Estimated by a model fitted to DFT

compound  functional  remark  work of separation [J/m2]
ZrRu(100) (Pm3̄m) deposited on CdS(110) (F4̄3m)  ML-estimated r²SCAN+rVV10  this method failed a lab check: work of separation  2.46
YPt₃(100) (Pm3̄m) deposited on HfIr₃(100) (Pm3̄m)  ML-estimated r²SCAN+rVV10  -  6.47
W(100) (Pm3̄n) deposited on Ni₂B(211) (I4/mcm)  ML-estimated r²SCAN+rVV10  -  5.28
ZrH₂(112) (I4/mmm) deposited on ZnSnF₆(011̄2) (R3̄)  ML-estimated r²SCAN+rVV10  this method failed a lab check: work of separation  2.46
MoS₂(0001) (P6₃/mmc) deposited on LaInO₃(100) (Pnma)  ML-estimated r²SCAN+rVV10  -  0.46
YMg(100) (Pm3̄m) deposited on CaWO₄(001) (I4₁/a)  ML-estimated r²SCAN+rVV10  this method failed a lab check: work of separation  3
Tc(101̄1) (P6₃/mmc) deposited on WS₂(0001) (P6₃/mmc)  ML-estimated r²SCAN+rVV10  this method failed a lab check: work of separation  1.28
Ti₃AlC₂(0001) (P6₃/mmc) deposited on BeO(0001)A (P6₃mc)  ML-estimated r²SCAN+rVV10  this method failed a lab check: work of separation  3.08
Ta₂Se(001) (P4/nmm) deposited on GeTe(112̄0) (R3m)  ML-estimated r²SCAN+rVV10  this method failed a lab check: work of separation  0.42
ZrO₂(100) (P4₂/nmc) deposited on La₂O₂S(0001) (P3̄m1)  ML-estimated r²SCAN+rVV10  -  1.82
LaRhO₃(001) (Pnma) deposited on Sr₂Nb₂O₇(010) (Cmc2₁)  ML-estimated r²SCAN+rVV10  -  1.19
ErMg(100) (Pm3̄m) deposited on Ge₂Sb₂Te₅(0001) (P3̄m1)  ML-estimated r²SCAN+rVV10  this method failed a lab check: work of separation  2.65
Ni₂Si(001) (Pnma) deposited on NbSe₂(0001) (P6₃/mmc)  ML-estimated r²SCAN+rVV10  -  1.4
Hf(0001) on a Si₃N₄(101̄0) (α-silicon nitride structure) substrate  ML-estimated r²SCAN+rVV10  this method failed its lab check  3.46
Er₂O₂Se(011̄1) (P3̄m1) deposited on K₂S(110) (Fm3̄m)  ML-estimated r²SCAN+rVV10  -  0.44
ZrSi(001) (Cmcm) deposited on DyH₂(111) (Fm3̄m)  ML-estimated r²SCAN+rVV10  -  1.78
I-4 Ni3P(110) on P4/mmm MnPt(001)  ML-estimated r²SCAN+rVV10  -  3.36
Pm-3m ScF3(110) on I-42d CuInS2(110)  ML-estimated r²SCAN+rVV10  -  1.09
V₂AlC(101̄0) (P6₃/mmc) deposited on Bi₃Se₄(0001) (R3̄m)  ML-estimated r²SCAN+rVV10  -  1.27
Ti₂O(0001) (P3̄m1) deposited on CuGaS₂(101) (I4̄2d)  ML-estimated r²SCAN+rVV10  this method failed a lab check: work of separation  3.24
TiB(101) (Pnma) deposited on TiAl₃(101) (I4/mmm)  ML-estimated r²SCAN+rVV10  -  3.97
TiGe₂(001) (Fddd) deposited on K₂Te(111) (Fm3̄m)  ML-estimated r²SCAN+rVV10  this method failed a lab check: work of separation  0.36
NbO(100) (Pm3̄m) deposited on InSb(100) (F4̄3m)  ML-estimated r²SCAN+rVV10  this method failed a lab check: work of separation  2.03
BaMoO₃(100) (Pm3̄m) deposited on TbAs(100) (Fm3̄m)  ML-estimated r²SCAN+rVV10  -  2.5
Mo₂B(001) (I4/mcm) deposited on TaN(100) (Fm3̄m)  ML-estimated r²SCAN+rVV10  -  3.76
NbO(110) (Pm3̄m) deposited on SrZrN₂(101̄4) (R3̄m)  ML-estimated r²SCAN+rVV10  this method failed a lab check: work of separation  1.48
Ni₃Se₂(101̄1) (R32) deposited on Ge(110) (Fd3̄m)  ML-estimated r²SCAN+rVV10  this method failed a lab check: work of separation  1.17
Pm-3m LaPb3(100) on P63/mmc Cr2AlC(0001)  ML-estimated r²SCAN+rVV10  -  2.89
FeCo(110) (Pm3̄m) deposited on PtGe₂(010) (Pnnm)  ML-estimated r²SCAN+rVV10  -  2.89
CoB(110) (Pnma) deposited on NbO(100) (Pm3̄m)  ML-estimated r²SCAN+rVV10  -  4.59
CoGa(110) (Pm3̄m) deposited on ScAl₃(111) (Pm3̄m)  ML-estimated r²SCAN+rVV10  -  2.91
SrPd₅(101̄0) (P6/mmm) deposited on TiTc(100) (Pm3̄m)  ML-estimated r²SCAN+rVV10  -  4.4